Estimated by a model fitted to DFT

ML-estimated r²SCAN+rVV10 gives tantalum nitride (11-20) (P-6m2) covered by β′-NbRu(101) a work per unit area to separate the interface into two free surfaces of 4.23 J m-2.
ML-estimated r²SCAN+rVV10 predicts that tetragonal Hf3Te2(001) covered by cubic zirconium dodecaboride (100) has a work per unit area to separate the interface into two free surfaces of 0.66 J m-2.
ML-estimated r²SCAN+rVV10 predicts that trigonal CaCd2P2(0001) covered by tetragonal trinickel phosphide (110) (remark: this method failed a lab check: work of separation) has a work per unit area to separate the interface into two free surfaces of 1.35 J m-2.
ML-estimated r²SCAN+rVV10 gives tetragonal K2HgO2(001) covered by cubic rubidium auride oxide (100) a work per unit area to separate the interface into two free surfaces of 0.37 J m-2.
ML-estimated r²SCAN+rVV10 gives I4/mmm Pt2Si(101) on I4122 CdAs2(100) (remark: this method failed a lab check: work of separation) a work per unit area to separate the interface into two free surfaces of 1.41 J m-2.
ML-estimated r²SCAN+rVV10 gives P-3m1 PdTe2(0001) on P4/nmm InBi(001) a work per unit area to separate the interface into two free surfaces of 0.47 J m-2.
ML-estimated r²SCAN+rVV10 gives loellingite iron diarsenide (010) covered by cubic lanthanum monoselenide (100) (remark: this method failed a lab check: work of separation) a work per unit area to separate the interface into two free surfaces of 1.47 J m-2.
ML-estimated r²SCAN+rVV10 gives I4/mmm NbPd3(112) on Pnma K2SO4(100) (remark: this method failed a lab check: work of separation) a work per unit area to separate the interface into two free surfaces of 0.37 J m-2.
ML-estimated r²SCAN+rVV10 predicts that tetragonal cadmium tin arsenide (101) covered by rhombohedral PdCoO2(01-12) (remark: this method failed a lab check: work of separation) has a work per unit area to separate the interface into two free surfaces of 0.76 J m-2.
ML-estimated r²SCAN+rVV10 predicts that orthorhombic Pb2OClF(010) covered by cubic BaMoO3(100) (remark: this method failed a lab check: work of separation) has a work per unit area to separate the interface into two free surfaces of 0.67 J m-2.
ML-estimated r²SCAN+rVV10 gives R-3m Y2C(10-14) on P4/nmm LaOBr(001) (remark: this method failed a lab check: work of separation) a work per unit area to separate the interface into two free surfaces of 0.51 J m-2.
ML-estimated r²SCAN+rVV10 gives trigonal hafnium disulfide (0001) covered by hexagonal cadmium(0001) (remark: this method failed a lab check: work of separation) a work per unit area to separate the interface into two free surfaces of 0.48 J m-2.
ML-estimated r²SCAN+rVV10 gives cubic potassium zinc fluoride (110) covered by cubic rubidium germanium iodide (100) a work per unit area to separate the interface into two free surfaces of 0.31 J m-2.
ML-estimated r²SCAN+rVV10 predicts that antifluorite potassium sulfide (110) covered by monoclinic hafnium triselenide (10-1) has a work per unit area to separate the interface into two free surfaces of 0.59 J m-2.
ML-estimated r²SCAN+rVV10 predicts that trigonal barium antimonate (10-11) covered by antifluorite beryllium carbide (111) has a work per unit area to separate the interface into two free surfaces of 1.34 J m-2.
ML-estimated r²SCAN+rVV10 predicts that P4/mbm V3B2(201) on Pm-3m ThRh3(110) has a work per unit area to separate the interface into two free surfaces of 5.32 J m-2.
ML-estimated r²SCAN+rVV10 gives cubic potassium oxide (110) covered by hexagonal tantalum diboride (10-12) (remark: this method failed a lab check: work of separation) a work per unit area to separate the interface into two free surfaces of 2.14 J m-2.
ML-estimated r²SCAN+rVV10 predicts that rhombohedral antimony triiodide (01-12) covered by tetragonal niobium phosphide (103) (remark: this method failed a lab check: work of separation) has a work per unit area to separate the interface into two free surfaces of 0.84 J m-2.
ML-estimated r²SCAN+rVV10 predicts that cubic LaMg(110) covered by CsCl-type TbZn(110) has a work per unit area to separate the interface into two free surfaces of 1.86 J m-2.
ML-estimated r²SCAN+rVV10 gives P63/mmc La(0001) on Cmcm SrSn(010) a work per unit area to separate the interface into two free surfaces of 0.98 J m-2.
ML-estimated r²SCAN+rVV10 predicts that hexagonal lead iodide (0001) [4H polytype] covered by tetragonal Ta2Se(001) (remark: this method failed a lab check: work of separation) has a work per unit area to separate the interface into two free surfaces of 0.26 J m-2.
ML-estimated r²SCAN+rVV10 gives orthorhombic Cu2SnTe3(101) covered by cubic yttrium dihydride (111) a work per unit area to separate the interface into two free surfaces of 1.16 J m-2.
ML-estimated r²SCAN+rVV10 gives F-43m ZnSe(110) on R-3m TlBiS2(10-14) a work per unit area to separate the interface into two free surfaces of 0.64 J m-2.
ML-estimated r²SCAN+rVV10 predicts that I4/mcm Ni2B(211) on I4/mmm SrO2(001) (remark: this method failed a lab check: work of separation) has a work per unit area to separate the interface into two free surfaces of 1.75 J m-2.
ML-estimated r²SCAN+rVV10 gives cubic zirconium carbide (100) covered by tetragonal zirconium trialuminide (101) a work per unit area to separate the interface into two free surfaces of 2.53 J m-2.
ML-estimated r²SCAN+rVV10 gives Fm-3m Co2MnAl(110) on Fd-3m ZnAl2S4(110) (remark: this method failed a lab check: work of separation) a work per unit area to separate the interface into two free surfaces of 1.42 J m-2.
ML-estimated r²SCAN+rVV10 gives tetragonal lanthanum copper oxyselenide (102) covered by tetragonal copper zinc germanium selenide (001) a work per unit area to separate the interface into two free surfaces of 0.71 J m-2.
ML-estimated r²SCAN+rVV10 predicts that monoclinic tantalum oxynitride (100) covered by pyrochlore gadolinium titanate (100) has a work per unit area to separate the interface into two free surfaces of 1.71 J m-2.
ML-estimated r²SCAN+rVV10 predicts that trigonal CaZn2P2(10-11) covered by hexagonal titanium(0001) (remark: this method failed a lab check: work of separation) has a work per unit area to separate the interface into two free surfaces of 2.29 J m-2.
ML-estimated r²SCAN+rVV10 predicts that zirconium(0001)/sodium tantalate (001) (orthorhombic perovskite structure) (remark: this method failed a lab check: a work of adhesion's change between two substrates) has a reversible work per unit area to separate the interface into two free surfaces of 2.3 J m-2.
ML-estimated r²SCAN+rVV10 predicts that tetragonal tin dioxide (100) covered by α-MoB(001) (remark: this method failed a lab check: work of separation) has a work per unit area to separate the interface into two free surfaces of 2.51 J m-2.
ML-estimated r²SCAN+rVV10 gives Pm-3n V3Ge(110) on Pnma SnSe(100) (remark: this method failed a lab check: work of separation) a work per unit area to separate the interface into two free surfaces of 2.48 J m-2.